Estimates for ideal, clean interfaces

[estimated r2SCAN+rVV10] P42/mnm MnF2(110) on P2/c MgWO4(11-1): work of separation = 1.01 J/m²
[estimated r2SCAN+rVV10] marcasite-type NiSb2 (110) grown on cubic ScS (100): work of separation = 1.08 J/m²